Surrogate-model predictions

* monoclinic HfO2 (P21/c), Si on the Hf sublattice immediately neighbouring Na at an interstitial site: surrogate HSE06 (remark: shallow levels aren't counted) +1/0 level relative to the VBM 4.51 eV
* InGaZnO4 (P2/m), nearest-neighbour pair of Sb on the Ga sublattice and an interstitial Ga atom, an ordered alloy: surrogate HSE06 (remark: shallow levels aren't counted) thermodynamic charge transition level (+5/+3) from the valence band 1.84 eV
* α-Al2O3, interstitial O beside As at an O site: ML-predicted HSE06 (remark: shallow levels aren't counted) thermodynamic charge transition level (-1/-3) from the valence band 5.04 eV
* monoclinic ZrO2 (P21/c), one Zn atom in place of a host Zr atom next to the Ti_Zr substitutional defect: ML-estimated HSE06 neutral-state association energy 0.35 eV